Within ML-r2SCAN+rVV10, Pnma LaLuO3(100) on Fm-3m PbS(110) (remark: this method failed a lab check) is found to have a work of separation per unit area of 1.05 J/m². the tetragonal FeGa3(001)/chalcopyrite MgGeP2(001) interface was studied in ML-r2SCAN+rVV10 (remark: this method failed a lab check), where its work of separation per unit area equals 2.24 J/m². the cubic ZnSe(110)/monoclinic Lu2SiO5(11-1) interface was studied in ML-r2SCAN+rVV10 (remark: this method failed a lab check), where its work of separation per unit area equals 0.77 J/m². P6/mmm YSi2(10-10) on P63/mmc Hf(0001), fit 2 was studied in ML-r2SCAN+rVV10 (remark: this method failed a lab check), where its work of separation per unit area equals 3.65 J/m².